These calculated values have been blurred a little, so none is exact.

The value we adopt for the approximate r2SCAN site-energy difference ΔE (In<sub>0.5</sub>Ga<sub>0.5</sub>P interior − GaAs interior) of antimony sitting on arsenic or phosphorus sites where the In<sub>0.5</sub>Ga<sub>0.5</sub>P layer meets the underlying GaAs(001) (2D concentration of 1.56×10¹⁴ atoms per cm²) is 0.22 eV.
For a V<sub>O</sub>-V<sub>O</sub> pair in θ-Al<sub>2</sub>O<sub>3</sub> (remark: at or just beyond a band edge in HSE06), the (-/2-) defect level above the top of the valence band at the approximate HSE06 level of theory is 6.30 eV.
In this work, the E<sub>b</sub> (> 0 is attractive) for neutral pair from neutral constituents for a Si<sub>C</sub>-Si<sub>C</sub> pair in C (Fd-3m, #227) at the approximate HSE06 level is -2.41 eV.
Note that the approximate HSE06 E<sub>m</sub> along [0 0 1] for interstitial B (B<sub>i</sub>) diffusion in α-quartz SiO<sub>2</sub> (P3<sub>2</sub>21, #154, 3+ charge state) is about 0.7 eV.
Question: For P on Si's site next to Ti on Si's site in beta-Si3N4 (P63/m) (remark: some electrons of P_Si–Ti_Si(-3) may be the host's own), what is the (2-/3-) defect level above the top of the valence band in approximate r2SCAN? Answer: about 4.44 eV.
Entry for a Si<sub>Al</sub>-N<sub>O</sub> pair in rhombohedral perovskite LaAlO<sub>3</sub>: approximate HSE06 E<sub>b</sub> (> 0 is attractive) for Fermi level in the middle of the gap = 0.74 eV.
In the case of Fm-3m KCl(100) on Pnma Mg2SiO4(010), the band offset VBM(KCl) − VBM(Mg<sub>2</sub>SiO<sub>4</sub>) from approximate r2SCAN+rVV10 with HSE06 band edges is about 0.65 eV.
Going by approximate r2SCAN with HSE06 band edges, the p-SBH for N-terminated diamond(111) with a Hf overlayer (remark: this method failed its lab check) should be 1.4 eV.
In approximate HSE06, the (-/2-) defect level below the bottom of the conduction band associated with a Si<sub>Hf</sub>-La<sub>Hf</sub> pair in zircon-type HfSiO<sub>4</sub> is about 1.86 eV.
The (+/0) defect level above the top of the valence band obtained with approximate PBE0 for a V<sub>O</sub>-V<sub>Hf</sub> pair in monoclinic HfO<sub>2</sub> (P2<sub>1</sub>/c, #14) (remark: the host may rearrange around v_Hf–v_O(+1); the host may rearrange around v_Hf–v_O(0)) is about 1.89 eV.
For the band offset CBM(Zn<sub>0.125</sub>Cd<sub>0.875</sub>S<sub>0.625</sub>Se<sub>0.375</sub>) − CBM(MgS<sub>0.125</sub>Se<sub>0.5625</sub>Te<sub>0.3125</sub>) of the MgS<sub>0.125</sub>Se<sub>0.5625</sub>Te<sub>0.3125</sub>/Zn<sub>0.125</sub>Cd<sub>0.875</sub>S<sub>0.625</sub>Se<sub>0.375</sub> heterojunction (substrate: CdS<sub>0.5625</sub>Se<sub>0.4375</sub>(110)), approximate HSE06 + spin-orbit coupling yields about -1.32 eV.
Applied to the ZrO2-terminated BaZrO<sub>3</sub>(001)–Ta(110) interface, approximate r2SCAN+rVV10 with HSE06 band edges gives the n-SBH as 1.04 eV.
[approximate HSE06] The metastable (2+/+) defect level below the bottom of the conduction band for a Bi<sub>Ge</sub>-As<sub>Ge</sub> pair in diamond-cubic Ge is about 0.18 eV.
According to approximate HSE06 + spin-orbit coupling, the band offset VBM(GaSb) − VBM(In<sub>0.4375</sub>Ga<sub>0.5625</sub>Sb) for GaSb/In0.4375Ga0.5625Sb on GaSb(001) equals -0.1 eV.
Method: approximate HSE06; property: E<sub>b</sub> (> 0 is attractive) for neutral pair from neutral constituents; structure: C on O's site next to interstitial H in bixbyite In2O3 (Ia-3); value: 0.4 eV.
According to approximate r2SCAN, the interfacial segregation energy relative to bulk InP for the fluorine interstitial at the interface between In<sub>0.5</sub>Ga<sub>0.5</sub>As and the InP(001) substrate (2D concentration of 0.72×10¹⁴ atoms per cm²) equals -0.12 eV.
